According to ML-r2SCAN with HSE06 band edges, Sb incorporated on the O sublattice in kotoite-type Mg3(BO3)2 (in the growth that favours it most) (remark: further charges may be stable) has a formation energy with the Fermi level at midgap of 5.27 eV.
According to ML-r2SCAN with HSE06 band edges, K on Pb's site in BaPbF6 (R-3) (in the growth that favours it most) (remark: further charges may be stable) has a formation energy with the Fermi level at midgap of 4.12 eV.
According to ML-r2SCAN+rVV10 with HSE06 band edges, an In-site vacancy in Mg2In3Bi3Pb3Se14 (No. 11) (in the growth that favours it most) (remark: further charges may be stable) has a formation energy with the Fermi level at midgap of 0.89 eV.
At the ML-r2SCAN+rVV10 with HSE06 band edges level, F incorporated on the S sublattice in SrS (No. 225) (in the growth that favours it most) (remark: further charges may be stable) shows a formation energy with the Fermi level at midgap of -0.56 eV.
At the ML model of the study of a defect (r2SCAN+rVV10, against HSE06's band edges, with one trapped carrier's self-interaction removed) level, Al incorporated on the Sn sublattice in MgSnN2 (No. 166) (remark: further charges may be stable) shows a defect formation energy at mid-gap under the most favorable growth conditions of 0.94 eV.
At the ML-r2SCAN with HSE06 band edges level, C incorporated on the O sublattice in La2Pd2O5 (No. 84) (in the growth that favours it most) (remark: further charges may be stable) shows a formation energy with the Fermi level at midgap of 7.38 eV.
According to ML-r2SCAN+rVV10 with HSE06 band edges, F incorporated on the Se sublattice in GeAsSe (No. 52) (in the growth that favours it most) (remark: further charges may be stable) has a formation energy with the Fermi level at midgap of 1.32 eV.
According to ML-r2SCAN+rVV10 with HSE06 band edges, Ru on Al's site in Al4SbAs3 (P-43m) (in the growth that favours it most) (remark: further charges may be stable) has a formation energy with the Fermi level at midgap of 3.05 eV.
According to ML-r2SCAN with HSE06 band edges, Dy incorporated on the La sublattice in LaV3O9 (No. 11) (in the growth that favours it most) (remark: further charges may be stable) has a formation energy with the Fermi level at midgap of 0.81 eV.
According to an ML model of the study of a defect (r2SCAN, against HSE06's band edges), Na incorporated on the Zn sublattice in Zn2V2O7 (No. 15) (remark: further charges may be stable) has a defect formation energy at mid-gap under the most favorable growth conditions of 1.02 eV.
At the ML model of the study of a defect (r2SCAN+rVV10, against HSE06's band edges) level, Cl at an interstitial site in Ga4Se3S (No. 12) (remark: further charges may be stable) shows a defect formation energy at mid-gap under the most favorable growth conditions of 1.61 eV.
At the ML-r2SCAN+rVV10 with HSE06 band edges level, Li on Sn's site in Ag2CdSnS4 (Pc) (in the growth that favours it most) (remark: further charges may be stable) shows a formation energy with the Fermi level at midgap of 1.99 eV.